Surrogate-model predictions

Task: estimate the surrogate HSE06 result for the complex formed by the vanadium interstitial and a Sn-for-Hf substitution in m-HfO2 (remark: shallow levels aren't counted).
Answer: ε(-2/-1) − E_v 4.71 eV

Task: estimate the ML-predicted HSE06 result for the Si vacancy beside a Ge_Si substitution in diamond cubic Si (remark: shallow levels aren't counted).
Answer: ε(-1/-2) − E_V 1.04 eV

Task: estimate the surrogate HSE06 result for one Mg atom in place of a host Al atom immediately neighbouring one Br atom in place of a host O atom in alpha-Al2O3 (remark: shallow levels aren't counted).
Answer: E(+3/+2) − E_VBM 0.16 eV

Q: What does ML-HSE06 give for interstitial Co next to interstitial Na in 4H-SiC (remark: shallow levels aren't counted)?
A: The +2/+1 level relative to the VBM is 1.98 eV.

Task: estimate the ML-HSE06 result for interstitial Cr beside Te on the O site in α-quartz SiO2 in P3221 (remark: shallow levels aren't counted).
Answer: transition level above valence band (+3/+2) 0.01 eV

Q: What does ML-estimated HSE06 give for Li on Ga's site next to interstitial Mn in zinc-blende GaP in F-43m (remark: shallow levels aren't counted)?
A: The (-1/-2) level measured from the valence band maximum is 2.2 eV.

Q: What does ML-predicted HSE06 give for a V_Zr vacancy beside a Li atom occupying a Zr site in monoclinic ZrO2 (remark: shallow levels aren't counted)?
A: The thermodynamic -5/-7 level above the valence band is 2.77 eV.

Task: estimate the ML-HSE06 result for N on O's site next to Si on Ti's site in rutile TiO2 (remark: shallow levels aren't counted).
Answer: transition level above valence band (+7/+5) 0.65 eV

Q: What does ML-predicted HSE06 give for the Ge-on-Ga substitution with a single W atom replacing Ga as its nearest neighbour in β-Ga2O3 (remark: shallow levels aren't counted)?
A: The thermodynamic charge transition level (+3/+2) from the valence band is 2.07 eV.

Q: What does ML-HSE06 give for Hf replacing an Y atom next to Mg replacing an Y atom in bixbyite Y2O3 (remark: shallow levels aren't counted)?
A: The transition level above valence band (+1/0) is 0.72 eV.

Task: estimate the ML-estimated HSE06 result for P on Ga's site next to interstitial Li in wurtzite GaN in P63mc (remark: shallow levels aren't counted).
Answer: thermodynamic +3/+1 level above the valence band 2.27 eV

Q: What does estimated HSE06 give for the C_i-Li_i pair in hexagonal La2O3 (remark: shallow levels aren't counted)?
A: The transition level above valence band (+3/+1) is 2.85 eV.